Estimated by a model fitted to DFT

- P63/mmc Zr2InN(0001) on Pnma MoGe2(001): ML-r²SCAN+rVV10 work of separation W_sep 3.88 J/m2
- P21/m Pt6Si5(001) on Imm2 Cu2GeTe3(101): ML-r²SCAN+rVV10 work of separation W_sep 1.78 J/m2
- HfB2(10-11) deposited on GaF3(10-14): ML-r²SCAN+rVV10 (remark: this method failed a lab check: work of separation) work of separation W_sep 1.84 J/m2
- I4/mmm Y2BiO2(101) on P63/m PrBr3(10-10): ML-r²SCAN+rVV10 (remark: this method failed a lab check: work of separation) work of separation W_sep 0.6 J/m2
- Fm-3m Ni(110) on P4/nmm NaMgAs(001): ML-r²SCAN+rVV10 (remark: this method failed a lab check: work of separation) work of separation W_sep 0.89 J/m2
- TbAsO4(100) deposited on InSe(0001) (P6_3/mmc): ML-r²SCAN+rVV10 work of separation W_sep 0.27 J/m2
- Fm-3m BaTe(100) on I-42m Zr3GeO8(001): ML-r²SCAN+rVV10 work of separation W_sep 0.81 J/m2
- P-43m Cu3TaS4(110) on Fm-3m Li2S(110): ML-r²SCAN+rVV10 work of separation W_sep 0.78 J/m2